Estimated by a model fitted to DFT

monoclinic HfO2 (P21/c), Te on O's site next to interstitial Li
functional: ML-estimated HSE06
binding energy when E_F lies at mid-gap: 0.3 eV

4H-SiC (P63mc), La_Si-Mn_i complex
functional: surrogate HSE06
binding energy (attraction positive) for La_Si(-1) + Mn_i(+2) → La_Si–Mn_i(+1): 1.76 eV

Al2O3, interstitial Ge atom in charge state -2, θ-phase
functional: ML-predicted HSE06
energy barrier for diffusion (excluding formation): 0.62 eV